Task: estimate the ML-r2SCAN+rVV10 result for Li2Tl2CeSe4 (C2/m).
Answer: electron effective mass 27 m_e

Task: estimate the ML-r2SCAN+U result for CaV3O7 (Pnma).
Answer: electron effective mass 12 m_e